## BaTiO3 (space group R-3m), Vac_Ti, in the growth environment that most promotes this defect
ML-r2SCAN with HSE06 band edges results
remark: further charges may be stable
defect formation energy at the valence band maximum (q = +1): 3.51 eV

## Sr3Cd2As4 (space group C2/m)
ML-r2SCAN+rVV10 results
volume per atom: 26.8 Å³/atom

## InHf4S8 (space group R-3m)
ML-r2SCAN+rVV10 results
Im ε_inter at ħω = 5 eV: 5.75

## Pt3Ca (space group I4/mmm)
ML-r2SCAN results
reflectance (λ = 450 nm): 57.1 %

## SnV2I6 (space group P321)
ML-r2SCAN+rVV10 results
spontaneous magnetization: 0.010 T

## ZrGe2 on AlN(0001)
ML-r2SCAN with HSE06 band edges results
remark: this method failed a lab check
EF − Ev at the interface: 3.18 eV

## IrPtMgMn (space group Pmmm)
ML-r2SCAN results
longitudinal sound velocity vL: 4.62 km s⁻¹

## Zr3Ta3Nb4Fe5Ru (space group Fmmm)
ML-r2SCAN results
current spin polarisation P: 3 %